Task: estimate the ML-r2SCAN+rVV10 result for GdKNaS4Sc (P2_1/m) (at T = 300 K).
Answer: lattice thermal conductivity κl in the absence of isotopic disorder 3.24 W/(m K)

Q: What does ML-r2SCAN+rVV10 give for the (011) face of lead gallium sulfide (PbGa2S4) (Cccm)?
A: The ionization energy is 6.62 eV.

Task: estimate the ML-r2SCAN+rVV10 with HSE06 band edges result for the orthorhombic FeSe2(101)/hexagonal MoS2(0001) heterojunction.
Answer: valence band step from MoS2 to FeSe2 0.05 eV

Q: What does ML-DFT-r2SCAN give for the (001) face of manganese gallium carbide (MnGaC) (P4/nmm)?
A: The work function is 4.27 eV.

Task: estimate the ML-DFT-HSE06 result for a vacant lead site in O6P2Pb (P2_1/c) (remark: further charges may be stable).
Answer: (1−/0) thermodynamic transition level above the valence band edge 1.05 eV

Task: estimate the ML-DD-RSH-CAM result for a vacant selenium site in SSe (P1) (remark: further charges may be stable).
Answer: (1−/0) thermodynamic transition level above the valence band edge 1.57 eV

Task: estimate the ML-DFT-r2SCAN result for manganese cobalt boride (Mn2Co21B6) (Fm-3m).
Answer: rigidity modulus 93 GPa

Q: What does ML-DFT-HSE06 give for a sulfur-for-nitrogen substitution in B6N20Sr21 (P1) (remark: further charges may be stable)?
A: The (0/1+) thermodynamic transition level above the valence band edge is 1.41 eV.

Q: What does ML-DFT-r2SCAN give for Ge3Ni4PSr2 (Cmmm)?
A: The compression modulus is 89 GPa.

Task: estimate the ML-r2SCAN+U result for a neutral vacant oxygen site in Ge2NiO6Zn (C2/c) (O-rich).
Answer: formation enthalpy 3.63 eV

Task: estimate the ML-r2SCAN+rVV10 result for C4H5FN2 (P21/c).
Answer: valence-band hole effective mass 5.9 mₑ

Q: What does an ML model of a learned potential give for amorphous Si33.1Ta2.6Mg1.9O38.1N24.3?
A: The mass per unit volume is 3.11 g cm⁻³.

Q: What does ML-r2SCAN+rVV10, from the Fermi surface give for Cu2SeAs (P-4m2)?
A: The mean plasma energy ħω_p is 5.52 eV.

Q: What does ML-DFT-r2SCAN give for amorphous cobalt-iron-zirconium-boron (54 at.% Co, 22 at.% Fe, 12 at.% Zr and 12 at.% B) (remark: a learned potential made the glass; the modulus is about 15% above a fully relaxed glass's)?
A: The Young's modulus (Y) is 149 GPa.

Task: estimate the ML-DFT-r2SCAN result for the Zr-Ru-Ga compound Zr2RuGa3 (Cm).
Answer: estimated band-gap energy 0.00 eV

Q: What does ML-DFT-r2SCAN give for KBiV4O12 (P21)?
A: The valence-band hole effective mass is 7.9 mₑ.